Machine-learning estimates, not calculations

1. film of rock-salt LaBi(100) on fluorite ThO2(111): ML-r²SCAN+rVV10 (remark: this method failed a lab check: work of separation) work of separation 0.75 J/m²
2. film of hexagonal Mo2GaC(0001) on α2-Ti3Al(10-10): ML-r²SCAN+rVV10 work of separation 4.92 J/m²
3. Pm-3n Nb3Te(100) on P63/mmc Zr(10-10): ML-r²SCAN+rVV10 work of separation 4.15 J/m²
4. film of fcc Ni(100) on orthorhombic Cd2GeAs4(001): ML-r²SCAN+rVV10 (remark: this method failed a lab check: work of separation) work of separation 2.21 J/m²
5. film of tetragonal W2B(101) on tetragonal Mo5Si3(101): ML-r²SCAN+rVV10 work of separation 4.89 J/m²
6. film of hexagonal MgB2(10-10) on trigonal Sc2C(01-11): ML-r²SCAN+rVV10 work of separation 6.1 J/m²
7. WO2(100) (tugarinovite structure)/Au(001) interface: ML-r²SCAN+rVV10 (remark: this method has passed no lab check, and failed one on pairs that react) work of separation 1.46 J/m²
8. film of cubic GaP(100) on cubic SrS(100): ML-r²SCAN+rVV10 work of separation 0.62 J/m²
9. Cmc21 MoP2(010) on P212121 BaGeO3(001): ML-r²SCAN+rVV10 (remark: this method failed a lab check: work of separation) work of separation 0.33 J/m²
10. HfSi2(101) (C49 structure)/V(110) interface: ML-r²SCAN+rVV10 (remark: this method has passed no lab check, and failed one on pairs that react) work of separation 3.94 J/m²
11. P4/mmm CoPt(001) on I41/amd Zr9S2(001): ML-r²SCAN+rVV10 work of separation 4.72 J/m²
12. film of tetragonal TiSb2(112) on hexagonal Mo2GaC(0001): ML-r²SCAN+rVV10 work of separation 3.49 J/m²
13. film of 1T'-MoTe2(001) on orthorhombic AlGaN2(110) [wurtzite (10-10)]: ML-r²SCAN+rVV10 (remark: this method failed a lab check: work of separation) work of separation 0.46 J/m²
14. film of orthorhombic MoP2(021) on rhombohedral Ca2PI(10-14): ML-r²SCAN+rVV10 (remark: this method failed a lab check: work of separation) work of separation 0.79 J/m²
15. film of CsCl-type TbZn(111) on hexagonal WS2(0001): ML-r²SCAN+rVV10 (remark: this method failed a lab check: work of separation) work of separation 1.62 J/m²
16. Im-3m Nb(110) on Fm-3m AgCl(110): ML-r²SCAN+rVV10 (remark: this method failed a lab check: work of separation) work of separation 2.63 J/m²
17. film of hexagonal ZnS(0001)B on scheelite CaWO4(112): ML-r²SCAN+rVV10 work of separation 0.56 J/m²
18. film of cubic Mo3Ga(110) on hexagonal NbN(10-10): ML-r²SCAN+rVV10 work of separation 3.46 J/m²
19. film of fcc Ag(110) on half-Heusler LiZnN(110): ML-r²SCAN+rVV10 (remark: this method failed a lab check: work of separation) work of separation 1.38 J/m²
20. Pm-3m TiRu(110) on P-4m2 CdZnTe2(112) [zincblende (110)]: ML-r²SCAN+rVV10 (remark: this method failed a lab check: work of separation) work of separation 2.11 J/m²
21. P63/mmc La(0001) on C2/m Nb2Se(100): ML-r²SCAN+rVV10 work of separation 2.12 J/m²
22. film of B2 HoMg(100) on tetragonal Sr3Ti2O7(001): ML-r²SCAN+rVV10 (remark: this method failed a lab check: work of separation) work of separation 2.39 J/m²
23. YF3(001) (β-YF3 structure)/Cd(0001) interface: ML-r²SCAN+rVV10 (remark: this method failed a lab check: a work of adhesion's change between two substrates) work of separation 0.37 J/m²
24. ReB2(10−10) (rhenium diboride structure)/Cu(111) interface: ML-r²SCAN+rVV10 (remark: this method has passed no lab check, and failed one on pairs that react) work of separation 3.94 J/m²
25. film of rhombohedral Ti5Al2C3(0001) on tetragonal SnO2(110): ML-r²SCAN+rVV10 (remark: this method failed a lab check: work of separation) work of separation 4.33 J/m²
26. film of orthorhombic VB(010) on tetragonal CrO2(101): ML-r²SCAN+rVV10 work of separation 3.98 J/m²
27. film of trigonal GeO2(10-11) on monoclinic ScTaO4(010): ML-r²SCAN+rVV10 work of separation 0.94 J/m²
28. film of monoclinic MoO2(010) on cubic Ba2MgWO6(111): ML-r²SCAN+rVV10 (remark: this method failed a lab check: work of separation) work of separation 1.04 J/m²
29. film of monoclinic Nb6C5(11-1) on fcc Co(100): ML-r²SCAN+rVV10 work of separation 3.4 J/m²
30. film of C40 TaGe2(10-10) on cubic LaS(100): ML-r²SCAN+rVV10 work of separation 1.85 J/m²
31. film of rhombohedral LiPb(10-11) on SiO2(110) [I-42d]: ML-r²SCAN+rVV10 (remark: this method failed a lab check: work of separation) work of separation 2.21 J/m²
32. film of MAX-phase Ti2AlN(0001) on cubic GaSb(111)B: ML-r²SCAN+rVV10 (remark: this method failed a lab check: work of separation) work of separation 3.62 J/m²